Rough figures, taken from calculations and perturbed at random.

For migration of the molybdenum interstitial in wurtzite beryllium oxide (q = +2, unpaired electrons: 2), the migration barrier (within the (0 0 1) plane) expected from approximate HSE06 hybrid DFT is 1.66 eV.
What does approximate HSE06 hybrid DFT give for the migration barrier (within the (0 0 1) plane) of migration of the boron interstitial in ordered zinc-blende InGaAs2 (q = +1)? 1.47 eV.
Going by approximate HSE06 hybrid DFT, the migration barrier (along [0 0 1]) for Li migration by the interstitial mechanism in GeO2 (P42/mnm, rutile, charge +1) should be about 0.55 eV.
What does approximate r2SCAN meta-GGA give for the migration barrier (within the (0 0 1) plane) of migration of the gold interstitial in hexagonal lanthana (q = +1)? about 0.18 eV.
For vacancy-assisted diffusion of substitutional selenium on sulfur sites in bulk 2H-tungsten disulfide (q = 0) (remark: At the highest saddle the closed shell isn't the lowest electronic state; If the spin changes on the way, to 2 unpaired electrons, the barrier in r2SCAN could be as low as 3.18 eV; If the spin changes on the way, to 2 unpaired electrons, the barrier in HSE06 could be as low as 3.23 eV), approximate r2SCAN meta-GGA gives the migration barrier (within the (0 0 1) plane) as 3.52 eV.
